Machine-learning estimates, not calculations

## zinc-blende ZnSe [F-43m, No. 216], V$_\text{Zn}$-Cu$_\text{i}$ pair
ML-DFT-HSE06 results
binding energy (energy cost of separating the pair) for V$_\text{Zn}$[0] + Cu$_\text{i}$[1+] → (V$_\text{Zn}$–Cu$_\text{i}$)[1+]: 0.81 eV

## 4H-silicon carbide [P6$_3$mc, No. 186], As$_\text{Si}$-Pd$_\text{C}$ pair
ML-predicted DFT-HSE06 results
binding energy (energy cost of separating the pair) for Fermi level in the middle of the gap: 0.8 eV

## monoclinic HfO2 [P21/c], vacancy of O next to interstitial Be
ML-estimated DFT-HSE06 results
binding energy (energy cost of separating the pair) for V$_\text{O}$[1-] + Be$_\text{i}$[0] → (V$_\text{O}$–Be$_\text{i}$)[1-]: 1.33 eV

## InGaZnO$_4$ (IGZO) [P2/m, No. 10], Ge$_\text{Zn}$-V$_\text{In}$ pair, atomically ordered alloy
surrogate DFT-HSE06 results
binding energy (energy cost of separating the pair) for neutral defects: 4.77 eV

## zinc-blende gallium arsenide [F-43m, No. 216], Lu$_\text{Ga}$-Zn$_\text{Ga}$ pair
ML-predicted DFT-HSE06 results
binding energy (energy cost of separating the pair) for neutral defects: 0.03 eV

## wurtzite gallium nitride, Mn$_\text{Ga}$-Cu$_\text{i}$ pair
estimated DFT-HSE06 results
binding energy (energy cost of separating the pair) for Fermi level at the conduction band minimum: 0.96 eV

## diamond cubic silicon, Cr$_\text{i}$-H$_\text{i}$ pair
ML-estimated DFT-HSE06 results
binding energy (energy cost of separating the pair) for Cr$_\text{i}$[1+] + H$_\text{i}$[0] → (Cr$_\text{i}$–H$_\text{i}$)[1+]: 1.21 eV

## α-quartz silica, Br$_\text{O}$-Hf$_\text{Si}$ pair
estimated DFT-HSE06 results
binding energy (energy cost of separating the pair) for Fermi level in the middle of the gap: 0.54 eV

## romarchite (tin monoxide), C$_\text{O}$-C$_\text{O}$ pair
surrogate DFT-HSE06 results
binding energy (energy cost of separating the pair) for C$_\text{O}$[0] + C$_\text{O}$[0] + h⁺ → (C$_\text{O}$–C$_\text{O}$)[1+]: 1.84 eV

## C-type yttrium oxide, Be$_\text{Y}$-Co$_\text{i}$ pair
estimated DFT-HSE06 results
binding energy (energy cost of separating the pair) for Be$_\text{Y}$[1-] + Co$_\text{i}$[2+] → (Be$_\text{Y}$–Co$_\text{i}$)[1+]: 1.68 eV

## sinoite (disilicon dinitride oxide), C$_\text{N}$-P$_\text{O}$ pair
surrogate DFT-HSE06 results
binding energy (energy cost of separating the pair) for Fermi level at the conduction band minimum: -0.57 eV

## rutile TiO2 [P42/mnm], vacancy of Ti next to a vacancy of Ti
ML-estimated DFT-HSE06 results
binding energy (energy cost of separating the pair) for Fermi level at the host's own trapped hole's level: 0.62 eV